| crystal | symmetry | system | theory | remark | result |
|---|---|---|---|---|---|
| BaZr0.75Ti0.25O3/BaTiO3 on SrTiO3(001) | - | - | an ML model of a dielectric-dependent hybrid+SOC | this method failed a lab check | barrier height for holes going from BaZr0.75Ti0.25O3 to BaTiO3 -0.6 eV |
| Cu3PSe2S2 | Pmn21 | Pt on P's site | an ML model of the study of a defect (r²SCAN, against HSE06's band edges) | further charges may be stable | ΔHf of the defect at EF = E_VBM + Eg/2 in its most favorable growth limit 1.9 eV |
| interface between HfIr3 and Si (111), with S segregated at the interface | - | - | ML-r²SCAN with HSE06 band edges | this method failed a lab check | Schottky barrier height for electrons 0.5 eV |
| Ca4 O12 Si1 Ti3 | I4mm | calcium vacancy diffusion, ion charge: 2, path: the easiest | ML-HSE06 on a learned potential's paths | - | E_mig 2.2 eV |
| Eu3 O16 P4 Zr1 | Amm2 | V_{O} (q = 0) center, oxygen-rich environment | ML-r2SCAN | - | formation energy E_f 3.3 eV |
| Cu3 S6 Sc2 Y1 | P31m | - | ML-GW (G₀W₀@r²SCAN) | - | predicted electronic band gap 1.9 eV |
| F-43m InP(110) on Pbam Bi2Al4O9(100) | - | - | ML-r²SCAN+rVV10 with HSE06 band edges | - | barrier height for holes going from InP to Bi2Al4O9 1.8 eV |
| Cs1 In1 Pt4 Sn4 | P-6m2 | - | ML-HSE06 | - | predicted electronic band gap 0.0 eV |
| monolayer PtS2 on RhTe2 | - | - | ML-r²SCAN+rVV10 with HSE06 band edges | this method failed a lab check | Schottky barrier height for electrons 0.9 eV |
| H2 O4 P1 Rb1 (10-1) surface | Pc | - | ML-r2SCAN | - | valence band maximum below the vacuum level 6.6 eV |
| Ba2 F3 S3 Sn1 V3 | P2_1/c | - | ML-r2SCAN | - | predicted electronic band gap 0.2 eV |
| La2SiO5 (10-1) (P2_1/c)/MgO (100) (Fm-3m) | - | - | ML-r²SCAN+rVV10 with HSE06 band edges | - | barrier height for holes going from La2SiO5 to MgO -0.5 eV |
| amorphous Si65Zr15B13Al7 oxynitride with 38% N | - | - | ML-r2SCAN | a learned potential made the glass | static relative permittivity 8 |
| Fddd Ag2SO4(011) on I4/mmm Ba2ZnN2(001) | - | - | ML-r²SCAN+rVV10 with HSE06 band edges | - | barrier height for holes going from Ag2SO4 to Ba2ZnN2 -2.3 eV |
| Zr | Im-3m | Ge in dilute solid solution | ML-r2SCAN | - | solution enthalpy referenced to the pure solute element -1.1 eV |
| Sr2HoMoF6 | P21/c | - | ML-r²SCAN+U | 4f levels left out | predicted electronic band gap 2.1 eV |